## ordered Mg0.8Cd0.2Se in No. 36
ML-r2SCAN results
shear elastic modulus: 17 GPa

## Ca3 Cu1 Sr1 in No. 221
ML-r2SCAN results
estimated VBM–CBM gap: 0.0 eV

## Fr1 Rh1 Sc1 Se5 Ta2 in No. 12
ML-HSE06 results
estimated VBM–CBM gap: 0.0 eV

## O4 W1 Y1 in No. 15, (0 1 0) surface plane, from the bulk band edges
ML-r2SCAN+U results
ionisation energy: 5.4 eV